Estimates for ideal, clean interfaces

Crystal, Theory, Remark, Result
P-62m Pd2Si (0001) on top of R-3 SbI3 (0001), ML-estimated r2SCAN+rVV10, this method failed a lab check: work of separation, separation work 0.72 J/m2
Fd-3m ZrW2 (100) on top of F-43m CuCl (100), ML-estimated r2SCAN+rVV10, this method failed a lab check: work of separation, separation work 3.14 J/m2
P6/mmm SrAg5 (0001) on top of Pnma LaBO3 (011), ML-estimated r2SCAN+rVV10, this method failed a lab check: work of separation, separation work 1.14 J/m2
Fm-3m ScSe(100) on Fm-3m LiI(100), ML-estimated r2SCAN+rVV10, this method failed a lab check: work of separation, separation work 0.26 J/m2
Fm-3m LaS(100) on Fm-3m BaS(100), ML-estimated r2SCAN+rVV10, this method failed a lab check: work of separation, separation work 0.47 J/m2
P4/mmm MnIr (101) on top of Im-3m Ta (111), ML-estimated r2SCAN+rVV10, -, separation work 4.35 J/m2
P63mc ZnO(10-10) on Fm-3m BaS(100), ML-estimated r2SCAN+rVV10, -, separation work 0.91 J/m2
P6_3/mmc Cr2AlC (0001) on top of Pm-3m YB6 (111), ML-estimated r2SCAN+rVV10, -, separation work 4.5 J/m2
R-3m CuGaO2 (01-12) on top of I4/mcm Ba3TiS5 (001), ML-estimated r2SCAN+rVV10, -, separation work 0.97 J/m2
Cc Ga2S3 (010) on top of R3m GeTe (11-20), ML-estimated r2SCAN+rVV10, -, separation work 0.38 J/m2
P-3m1 Ta2C (0001) on top of P-62m Pd2Si (0001), ML-estimated r2SCAN+rVV10, -, separation work 4.62 J/m2
Pnma SrZrO3 (001) on top of Pm-3m KTaO3 (110), ML-estimated r2SCAN+rVV10, -, separation work 2.51 J/m2
Cmcm Pd3S (001) on top of P6/mmm ZrB2 (0001), ML-estimated r2SCAN+rVV10, -, separation work 4.55 J/m2
Pnma NiGe(101) on P4/mmm FePt(100), ML-estimated r2SCAN+rVV10, -, separation work 3.66 J/m2
CuPd (110) bonded to Si-terminated W5Si3-type Mo5Si3 (110), ML-estimated r2SCAN+rVV10, "this method has passed no lab check, and failed one on pairs that react", ideal work of separation (W_sep) 3.58 J/m2
I4/mcm Ir3Si(101) on R-3m Ba2PCl(0001), ML-estimated r2SCAN+rVV10, this method failed a lab check: work of separation, separation work 0.82 J/m2
Fm-3m Rh (100) on top of Pm-3m Ba3SnO (110), ML-estimated r2SCAN+rVV10, -, separation work 2.13 J/m2
Pnnm RuSb2(010) on Fd-3m C(111), ML-estimated r2SCAN+rVV10, -, separation work 3.25 J/m2
I-42d SiO2 (100) on top of I4/mmm Sr4As2O (001), ML-estimated r2SCAN+rVV10, -, separation work 2.02 J/m2
P-3m1 ZrTe2 (0001) on top of Pm-3m Ti3AlN (100), ML-estimated r2SCAN+rVV10, -, separation work 1 J/m2
P3_221 SiO2 (10-10) on top of Pcca BiGaO3 (100), ML-estimated r2SCAN+rVV10, -, separation work 2.97 J/m2
P6_3/mcm Nb5N6 (10-10) on top of I4/mcm Ta5Si3 (110), ML-estimated r2SCAN+rVV10, -, separation work 4.39 J/m2
P4/mmm CoPt (101) on top of Pnnm NiSb2 (010), ML-estimated r2SCAN+rVV10, -, separation work 2.01 J/m2
Pm-3m Ti3InN (100) on top of R-3m RbDyS2 (0001), ML-estimated r2SCAN+rVV10, this method failed a lab check: work of separation, separation work 0.29 J/m2